formula & symmetry & theory & static dielectric constant κ \\
\hline
NiAl2Sb2O7 & R32 & ML-r2SCAN meta-GGA & 7.2 \\
Rb₂WF₆ & C2/m & ML-r2SCAN+U+rVV10 and HSE06 & 5.93 \\
Cd2C7O16 & P-4b2 & ML-HSE06 hybrid DFT & 5.21 \\
Na₂PtF₄ & P2₁/c & ML-r2SCAN+U and HSE06 & 4.98 \\
Tl₂W₂I₄O₅ & I4 & ML-r2SCAN and r2SCAN+rVV10 & 20.4 \\
PdSbO4 & P21/c & ML-r2SCANh & 14.2 \\
ScSnGeF₁₁ & P2₁ & ML-r2SCAN meta-GGA & 6.21 \\
Li16Mg7FeNi7F46 & P21/m & ML-r2SCAN+U and HSE06 & 7.1 \\
Na₂BaMo₂O₈ & C222 & ML-r2SCAN+U, with HSE06's ε∞ & 8.1 \\
AgInSiSe₄ & I-4 & ML-r2SCAN and r2SCAN+rVV10 & 9.6 \\
Rb₄Cs₂Fe₂O₅ & C2/m & ML-r2SCAN+U and HSE06 & 10.4 \\
Ca₄ReGe₃Si₄O₂₀ & P-3m1 & ML-PBE0 & 10.5 \\
CuNiO₂ & C2/m & ML-r2SCAN+U and HSE06 & 10.2 \\
Ga₄SnO₈ & C2/m & ML-r2SCAN meta-GGA & 10.0 \\
AlSBr & Pmmn & ML-r2SCAN+rVV10 and HSE06 & 8.0 \\
silver metaphosphate (AgPO₃) & C2/m & ML-r2SCAN meta-GGA & 7.8 \\
InGa3O6 & R3 & ML-r2SCAN meta-GGA & 14.0 \\
Ba3Y(BO3)3 & R-3 & ML-r2SCAN meta-GGA & 11.5 \\
CaLu₂C₂ & P-3m1 & ML-r2SCAN meta-GGA & 34.5 \\
Cs₃YF₆ & P2₁/c & ML-r2SCAN0 & 8.0 \\
RbBaO₂ & C2/m & ML-r2SCAN meta-GGA & 12.7 \\
HgMg4Te5 & R3m & ML-r2SCAN and r2SCAN+rVV10 & 9.6 \\
sodium tetratitanate (Na₂Ti₄O₉) & P-3c1 & ML-r2SCANh & 22.4 \\
CaGaI₅ & C2/c & ML-r2SCAN meta-GGA & 6.37 \\
scandium bromide (ScBr₃) & P-31m & ML-r2SCAN and r2SCAN+rVV10 & 7.1 \\
TaO(BO₃) & Imma & ML-r2SCAN meta-GGA & 17.1 \\
C₁₃H₁₉NO₂ & P-1 & ML-r2SCAN and r2SCAN+rVV10 & 3.69 \\
Au₂SeO₄ & P6₃ & ML-r2SCAN meta-GGA & 6.52 \\
BiAlGe₆O₁₆ & Pmmn & ML-r2SCAN meta-GGA & 14.8 \\
K₄Cu₃MgF₁₂ & Cmmm & ML-r2SCAN+U and HSE06 & 7.6 \\
KYHf₂N₄ & R-3m & ML-r2SCAN meta-GGA & 33.2 \\
Ba₂MgHfO₅ & C2/c & ML-r2SCAN+U & 23.8 \\